Estimated by a model fitted to DFT

- TiAl(101)/Nb₂O₅(111) (B-type pentoxide structure) interface: ML-predicted r²SCAN+rVV10 (remark: this method failed a lab check: a work of adhesion's change between two substrates) interfacial work of separation 2.27 J/m²
- Nb₅Ge₃(110)/YAg(110) interface: ML-predicted r²SCAN+rVV10 interfacial work of separation 2.81 J/m²